Compound & Symmetry & System & Method & Remark & Result \\
\hline
Ba8Te4Se3S & R-3m & - & ML-hybrid DFT (HSE06) & - & predicted electronic band gap 2.40 eV \\
interface of In0.5625Ga0.4375As0.0625P0.9375 with GaAs0.875P0.125, (110) orientation, at the in-plane lattice constant of GaAs & - & - & ML-HSE06 + SOC & this method failed a lab check & VBO (In0.5625Ga0.4375As0.0625P0.9375 relative to GaAs0.875P0.125) -0.32 eV \\
cobalt(III) phosphate & Pca21 & - & ML-r2SCAN+U & - & average electron effective mass 18.2 m₀ \\
lithium niobite (LiNbO2) & - & (0001) slab & ML-DFT (r2SCAN) & - & ionization potential (IP) 1.58 eV \\